However they are worded, all statements below give machine-learned estimates of the named method's results, not calculations or measurements. Some random noise has been added.

Turning to the As_S substitutional defect next to the hafnium adatom in single-layer MoS<sub>2</sub> (remark: all defects neutral), the ML-hybrid DFT (HSE06) defect-defect binding energy amounts to about 1.3 eV.
[ML-hybrid DFT (HSE06)] The E_bind (neutral defects, energy released on pairing) for the Co–Ta complex (Co_i–Ta_Cu) in cuprite (copper(I) oxide) is about 1.8 eV.
The ML-hybrid DFT (HSE06) Eb (neutral defects, energy cost of separating the pair) for S on Te's site next to interstitial W in ZnTe (F-43m) is -0.1 eV.
Going by ML-hybrid DFT (HSE06), the complex binding energy (neutral pair from neutral constituents, positive means attraction) for Mg on La's site next to interstitial S in rhombohedral LaAlO3 (R-3c) should be about 2.9 eV.
The ML-hybrid DFT (HSE06) prediction for the binding energy (positive if they attract) (between neutral defects) of La on Zr's site next to Zn on Zr's site in monoclinic ZrO2 (P21/c) is -0.5 eV.
The value we adopt for the ML-hybrid DFT (HSE06) E_bind (isolated defects minus complex) for neutral defects of the O interstitial complexed with H at the Sb position in GaSb is 2.4 eV.
For the binding energy (positive if they attract) (between neutral defects) of Mo_i-Sb_In in zinc blende InP (F-43m, #216), ML-hybrid DFT (HSE06) yields 1.2 eV.
The pairing energy for neutral pair from neutral constituents (energy cost of separating the pair) for Be on Zr's site next to Cl on O's site in ZrSiO4 (I41/amd), according to ML-hybrid DFT (HSE06), is 7.17 eV.
Modelling the tantalum-gallium pair (Ta_Hf–Ga_Hf) in HZO (Pc, #7, compositionally ordered alloy) with ML-hybrid DFT (HSE06), one finds that the binding energy (positive if they attract) (between neutral defects) is 4.3 eV.
Question: For the Pt(Ga)–Si(Ga) complex in gallium arsenide, what is the pair binding energy for neutral pair from neutral constituents (positive = bound) in ML-hybrid DFT (HSE06)? Answer: about 0.5 eV.
The table lists the ML-hybrid DFT (HSE06) binding energy (positive if they attract) (between neutral defects) for a pair made of a Pd-on-Si substitution and a Sc-on-Si substitution in 4H-SiC as 0.54 eV.
The predicted E_bind for neutral defects (positive = bound) for a P atom occupying an O lattice site adjacent to an Al atom occupying a Hf lattice site (P_O–Al_Hf) in m-hafnium oxide, using ML-hybrid DFT (HSE06), is 3.1 eV.
The short answer is that the ML-hybrid DFT (HSE06) E$_{bind}$ (> 0 is attractive) for neutral defects for a complex of a Hf dopant on a La site and a Mn dopant on a La site (Hf$_\text{La}$–Mn$_\text{La}$) in hexagonal lanthanum(III) oxide is 0.64 eV.
Applied to Cl_{As}–Nb_{i} in AlAs, ML-hybrid DFT (HSE06) gives the binding energy (neutral pair from neutral constituents, positive if bound) as 0.6 eV.
